Estimates, from a fitted model

# ML-estimated refractive index; ML-estimated bulk modulus [GPa]
H8SN2Cl6, 1.71 10.7
Y0.3Hf0.7O1.9, 2.07 174
ZnAsF7, 1.41 24.5
TeCO4, 1.96 35.4
Ca0.3726Cd0.0324Sr0.336Ni0.259F2, 1.45 75
K0.8Na0.2NiF3, 1.47 74
K6InGa4As7, 2.96 31.5
N2H8PtBr5.98I0.02, 1.99 14.1